Estimated by a model fitted to DFT

Formula, Functional, Remark, Interfacial work of separation [J/m²]
polar orthorhombic ZrO₂(110) covered by cubic BaSnO₃(110), ML-predicted r²SCAN+rVV10, -, 1.76
P4/mmm CuAu(001) on Pnma TiB(001), ML-predicted r²SCAN+rVV10, -, 4.11
P63/mmc Ti(10-11) on Fm-3m LiF(100), ML-predicted r²SCAN+rVV10, this method failed a lab check: work of separation, 0.74
trirutile-type MgTa₂O₆(100) covered by tetragonal TaAs(103), ML-predicted r²SCAN+rVV10, this method failed a lab check: work of separation, 0.45
orthorhombic RuSb₂(110) covered by orthorhombic BaAu₂P₄(001), ML-predicted r²SCAN+rVV10, -, 1.28
Pnma IrGe(011) on R-3m Ti5Al2C3(0001), ML-predicted r²SCAN+rVV10, -, 4.35
trigonal SrSb₂O₆(101̄2) covered by orthorhombic Y₃TaO₇(010), ML-predicted r²SCAN+rVV10, -, 1.36
double perovskite Ca₃WO₆(101̄) covered by cubic YMg(100), ML-predicted r²SCAN+rVV10, this method failed a lab check: work of separation, 1.94
La(111) on Al2O3(11−20) (corundum structure), ML-predicted r²SCAN+rVV10, this method failed a lab check: a work of adhesion's change between two substrates, 1.62
hexagonal close-packed Lu(0001) covered by body-centered tetragonal Pa(110), ML-predicted r²SCAN+rVV10, -, 3.04
CaO(110) covered by Al₃Sc(111), ML-predicted r²SCAN+rVV10, this method failed a lab check: a work of adhesion's change between two substrates, 1.88
rhombohedral MgPSe₃(0001) covered by orthorhombic TiSi(001), ML-predicted r²SCAN+rVV10, this method failed a lab check: work of separation, 0.73
cubic CsF(100) covered by CrB-type NiB(111), ML-predicted r²SCAN+rVV10, this method failed a lab check: work of separation, 0.35
P6/mmm TiB2(10-12) on C2/m Nb6C5(021), ML-predicted r²SCAN+rVV10, -, 3.73
TaN(112̄0) [P6̄m2] covered by TiSi₂(111) [Fddd], ML-predicted r²SCAN+rVV10, -, 3.01
hexagonal Mo₂GaC(0001) covered by hexagonal Re(0001), ML-predicted r²SCAN+rVV10, -, 5.68